At the ML-r2SCAN+rVV10 level, a Sr(111) coating on rutile-structured SiO2(100) (remark: this method failed a lab check) shows a work of separation of 0.7 J/m².
According to ML-r2SCAN+rVV10, an Ag(001) coating on CaCO3(10−14) (remark: this method failed a lab check) has a work of separation of 0.5 J/m².
According to ML-r2SCAN+rVV10, a Sr(001) coating on Mg-terminated KMgF3(001) (remark: this method failed a lab check) has a work of separation of 0.5 J/m².
According to ML-r2SCAN+rVV10, Mg(0001) on SrSnO3(001) (orthorhombic perovskite structure) (remark: this method failed a lab check) has a work of separation of 2.5 J/m².
According to ML-r2SCAN+rVV10, an AgMg(110) coating on W2B(101) (remark: this method failed a lab check) has a work of separation of 3.0 J/m².
According to ML-r2SCAN+rVV10, a Rh(111) coating on Ta2C(01−12) (remark: this method failed a lab check) has a work of separation of 4.8 J/m².
According to ML-r2SCAN+rVV10, an Al3Sc(111) coating on tungsten carbide-structured TaN(10−10) (remark: this method failed a lab check) has a work of separation of 2.3 J/m².
According to ML-r2SCAN+rVV10, TiN(001) on B2O3(01−11) (trigonal boria structure) (remark: this method failed a lab check) has a work of separation of 0.4 J/m².
At the ML-r2SCAN+rVV10 level, a Pd(001) coating on TiSi(110) (remark: this method failed a lab check) shows a work of separation of 4.3 J/m².
According to ML-r2SCAN+rVV10, a Ta(110) coating on Pt2Si(112) (remark: this method failed a lab check) has a work of separation of 4.4 J/m².
According to ML-r2SCAN+rVV10, Pd(111) on Al2SiO5(001) (andalusite structure) (remark: this method failed a lab check) has a work of separation of 1.0 J/m².
At the ML-r2SCAN+rVV10 level, an Ag(001) coating on Si-terminated Mo3Si(110) (remark: this method failed a lab check) shows a work of separation of 2.2 J/m².
According to ML-r2SCAN+rVV10, a La(111) coating on KBr(001) (remark: this method failed a lab check) has a work of separation of 0.4 J/m².
At the ML-r2SCAN+rVV10 level, Ru(0001) on CaTiO3(100) (orthorhombic perovskite structure) (remark: this method failed a lab check) shows a work of separation of 1.4 J/m².
According to ML-r2SCAN+rVV10, a Ni(111) coating on Ti-terminated CaTiO3(010) (remark: this method failed a lab check) has a work of separation of 1.6 J/m².
At the ML-r2SCAN+rVV10 level, an Al3Sc(111) coating on Ni2Si(101) (remark: this method failed a lab check) shows a work of separation of 3.3 J/m².
At the ML-r2SCAN+rVV10 level, a Mo(110) coating on B-terminated MoB2(0001) (remark: this method failed a lab check) shows a work of separation of 5.3 J/m².
At the ML-r2SCAN+rVV10 level, a W(110) coating on PbO(001) (remark: this method failed a lab check) shows a work of separation of 1.1 J/m².
According to ML-r2SCAN+rVV10, a Bi(0001) coating on NbB(111) (remark: this method failed a lab check) has a work of separation of 1.3 J/m².
At the ML-r2SCAN+rVV10 level, Al(111) on Pd2Si(10−11) (Fe2P structure) (remark: this method failed a lab check) shows a work of separation of 2.5 J/m².
According to ML-r2SCAN+rVV10, TiN(001) on RuB2(110) (ruthenium diboride structure) (remark: this method failed a lab check) has a work of separation of 2.1 J/m².
According to ML-r2SCAN+rVV10, a NiAl(110) coating on Ti-terminated Ti5Si3(0001) (remark: this method failed a lab check) has a work of separation of 3.0 J/m².
According to ML-r2SCAN+rVV10, Rh(111) on Y-ended YB2(0001) (aluminium diboride structure) (remark: this method failed a lab check) has a work of separation of 4.6 J/m².
At the ML-r2SCAN+rVV10 level, a RuAl(110) coating on CdF2(111) (remark: this method failed a lab check) shows a work of separation of 1.0 J/m².